Estimates from a network trained on simulations for real and hypothetical materials (not simulated directly).

Q: What does an ML model of a dielectric-dependent hybrid + spin-orbit coupling give for BaSnO3/La0.5Bi0.5ScO3 on BiScS3(001) (remark: this method failed a lab check)?
A: The ΔE$_v$ (first layer relative to the second layer) is -1.62 eV.